## InP(110) [F$\bar{4}$3m] with a BiCuS$_{2}$(001) [Pnma] overlayer
ML-r2SCAN+rVV10 with HSE06 band edges results
VBM of the film relative to the substrate: -0.24 eV

## CdSnAs$_{2}$(100) [I$\bar{4}$2d] with a MgSe$_{2}$(100) [Pa$\bar{3}$] overlayer
ML-r2SCAN+rVV10 with HSE06 band edges results
VBM of the film relative to the substrate: -0.74 eV

## R-3m NaYS2(0001) on Fd-3m C(111), fit 2
ML-r2SCAN+rVV10 with HSE06 band edges results
VBM of the film relative to the substrate: 1.96 eV

## P21/c Ca3WO6(010) on F-43m BeS(110)
ML-r2SCAN+rVV10 with HSE06 band edges results
VBM of the film relative to the substrate: -1.96 eV

## Sb$_{2}$Te$_{2}$Se(0001) [R$\bar{3}$m] with a ZnF$_{2}$(101) [P4$_{2}$/mnm] overlayer
ML-r2SCAN+rVV10 with HSE06 band edges results
VBM of the film relative to the substrate: -4.61 eV

## CaF$_{2}$(111) [Fm$\bar{3}$m] with a ThOS(001) [P4/nmm] overlayer
ML-r2SCAN+rVV10 with HSE06 band edges results
VBM of the film relative to the substrate: 4.01 eV

## NaTa$_{3}$O$_{8}$(010) [C2/c] with a Sb$_{2}$Te$_{3}$(0001) [R$\bar{3}$m] overlayer
ML-r2SCAN+rVV10 with HSE06 band edges results
VBM of the film relative to the substrate: 3.31 eV

## FeSi$_{2}$(010) [Cmce] with a K$_{2}$O(111) [Fm$\bar{3}$m] overlayer
ML-r2SCAN+rVV10 with HSE06 band edges results
VBM of the film relative to the substrate: 0.01 eV

## SrAl$_{4}$O$_{7}$(100) [C2/c] with a CaF$_{2}$(111) [Fm$\bar{3}$m] overlayer
ML-r2SCAN+rVV10 with HSE06 band edges results
VBM of the film relative to the substrate: -2.72 eV

## P3121 AlAsO4(01-12) on P-4m2 AlInP2(112) [zincblende (110)]
ML-r2SCAN+rVV10 with HSE06 band edges results
VBM of the film relative to the substrate: -3.45 eV

## Pnma BaI2(001) on P63mc ZnO(11-20)
ML-r2SCAN+rVV10 with HSE06 band edges results
VBM of the film relative to the substrate: 0.65 eV

## RbHoSe$_{2}$(11$\bar{2}$0) [R$\bar{3}$m] with a ZnS(110) [F$\bar{4}$3m] overlayer
ML-r2SCAN+rVV10 with HSE06 band edges results
remark: 4f levels left out
VBM of the film relative to the substrate: -0.71 eV